Approximate values from a learned model for real and hypothetical materials.

With ML-r2SCAN, we obtain for ScIrB4 (Pbam) a sunlight absorbed by an opaque piece of 52.3 %.